| Crystal | Space group | Theory | Result |
|---|---|---|---|
| LaYO3 | Imma | ML-HSE06 | electronic part of the relative permittivity (εel) 4.0 |
| monoclinic Sr2GeO4 | P2_1/c, No. 14 | ML-r²SCAN | electronic part of the relative permittivity (εel) 3.2 |
| monoclinic NbLuSr2O6 | P2_1/c, No. 14 | ML-r²SCAN | electronic part of the relative permittivity (εel) 4.3 |
| hexagonal ScKSe2 | P6_3/mmc, No. 194 | ML-HSE06 | electronic part of the relative permittivity (εel) 5.5 |
| rhombohedral AcRbSe2 | R-3m, No. 166 | ML-r²SCAN and r²SCAN+rVV10 | electronic part of the relative permittivity (εel) 4.5 |
| monoclinic SZr3O9 | C2/c, No. 15 | ML-HSE06 | electronic part of the relative permittivity (εel) 3.8 |
| In2Ga6Se5S5 | P1 | ML-HSE06 | electronic part of the relative permittivity (εel) 6.3 |
| orthorhombic ZrSr2Se4 | Pmmm, No. 47 | ML-HSE06 | electronic part of the relative permittivity (εel) 6.5 |
| trigonal AlGaSeS | P3m1, No. 156 | ML-r²SCAN | clamped-ion permittivity ε∞ computed with the r2SCAN functional 5.9 |
| monoclinic Cu4ZrHf5O18 | P2_1/c, No. 14 | ML-PBE0 | electronic part of the relative permittivity (εel) 6.3 |
| orthorhombic Mn3SiO8 | Immm, No. 71 | ML-HSE06 | electronic part of the relative permittivity (εel) 6.9 |
| triclinic K17TeRhO15 | P1, No. 1 | ML-HSE06, on the structure from r²SCAN | electronic part of the relative permittivity (εel) 2.9 |
| hexagonal NiZnSr2O5 | P-62m, No. 189 | ML-r²SCAN+U and HSE06 | electronic part of the relative permittivity (εel) 4.9 |
| rhombohedral CuNi6O7 | R-3, No. 148 | ML-HSE06 | electronic part of the relative permittivity (εel) 5.2 |
| orthorhombic CdTlBr3 | Pnma, No. 62 | ML-r²SCAN and r²SCAN+rVV10 | electronic part of the relative permittivity (εel) 4.6 |
| monoclinic PdAg2P2O7 | C2/c, No. 15 | ML-HSE06 | electronic part of the relative permittivity (εel) 3.3 |
| trigonal CdBa3Sb2O9 | P-3m1, No. 164 | ML-r²SCANh | electronic part of the relative permittivity (εel) 4.1 |
| monoclinic B2As2Au2O7 | Cc, No. 9 | ML-r²SCAN | clamped-ion permittivity ε∞ computed with the r2SCAN functional 3.8 |
| trigonal CoMgTeO6 | P-31c, No. 163 | ML-HSE06 | electronic part of the relative permittivity (εel) 4.7 |
| monoclinic BiTlOF4 | C2, No. 5 | ML-r²SCAN | clamped-ion permittivity ε∞ computed with the r2SCAN functional 3.7 |
| In3NiRuO8 | P-31m | ML-HSE06 | electronic part of the relative permittivity (εel) 5.4 |
| orthorhombic HgCuTeI | Pna2_1, No. 33 | ML-HSE06 | electronic part of the relative permittivity (εel) 7.2 |
| orthorhombic Ag2NaH6N3 | C222_1, No. 20 | ML-HSE06 | electronic part of the relative permittivity (εel) 3.5 |
| LaSbNi2O6 | Cmc21 | ML-r²SCAN | clamped-ion permittivity ε∞ computed with the r2SCAN functional 4.5 |
| tetragonal ScAgS2 | I-42d, No. 122 | ML-r²SCANh | electronic part of the relative permittivity (εel) 5.4 |
| rhombohedral BiNaO2 | R-3m, No. 166 | ML-r²SCANh | electronic part of the relative permittivity (εel) 4.9 |
| monoclinic AgNa2BrCl2 | Cm, No. 8 | ML-r²SCAN | clamped-ion permittivity ε∞ computed with the r2SCAN functional 2.8 |
| triclinic ScY3Sb4Te3Se9 | P-1, No. 2 | ML-r²SCAN | clamped-ion permittivity ε∞ computed with the r2SCAN functional 12 |
| monoclinic Sc4Te3SBr4 | P2/c, No. 13 | ML-r²SCAN | clamped-ion permittivity ε∞ computed with the r2SCAN functional 6.5 |
| monoclinic In2Sr3As4 | C2/c, No. 15 | ML-HSE06 | electronic part of the relative permittivity (εel) 9 |
| tetragonal BiZn8Mn11Mg2Te6O42 | I-42d, No. 122 | ML-HSE06 | electronic part of the relative permittivity (εel) 4.1 |
| K2BaMgSb2 | Pmc21 | ML-r²SCAN | clamped-ion permittivity ε∞ computed with the r2SCAN functional 7.4 |